Values estimated by a neural network for known or invented materials (not simulated directly)

[ML-DFT-PBEsol] V4GaC3 (P63/mmc), (10-10) surface: work function = 4.30 eV
[ML-DFT-r2SCAN] amorphous Ni76Al20P4 (remark: a learned potential made the glass): density = 7.59 g/cm³
[ML-DFT-r2SCAN] a-SiO₂/(Rb,Nd)Ox/a-HfO₂ (Rb:Nd = 75:25 in the interlayer) (remark: a learned potential made the glass; this method failed a lab check; the HfO2 is largely crystalline): threshold shift = -1.771 V
[ML-HSE06 + spin-orbit coupling] Al0.3125Ga0.6875As/Zn0.875Cd0.125Se0.9375Te0.0625 on GaAs(001) (remark: this method failed a lab check): hole barrier from the first layer into the second = 0.57 eV
[ML-DFT-r2SCAN] LaPt4Sb (F-43m): estimated band gap = 0.00 eV
[ML-DFT-r2SCAN] NaBa₂SbO₄ (P4/mmm, No. 123): mean electron effective mass = 0.59 electron masses
[ML-G0W0 with spin-orbit coupling] AlMg₂AgS₄ (I4̄2m, No. 121): estimated band gap = 4.21 eV
[ML-DFT-r2SCAN] amorphous Fe68Co18Hf14 (remark: a learned potential made the glass; the modulus is about 15% above a fully relaxed glass's): Young's modulus = 142 GPa
[ML-DFT-r2SCAN] Th₂Sb₂Te (I4/mmm, No. 139): formation energy = -1.14 eV per atom
[an ML model of a dielectric-dependent hybrid + spin-orbit coupling] AgNbO3/PbSnO3 on K0.5Na0.5Ta0.25Nb0.75O3(001) (remark: this method failed a lab check): electron barrier from the first layer into the second = 0.68 eV
[ML-DFT-r2SCAN] Cs2Te2Se (Pnma): shear modulus = 6.6 GPa
[ML-DFT-r2SCAN] Zn₄OsSc₅ (R3̄m, No. 166): plasma frequency = 3.67 eV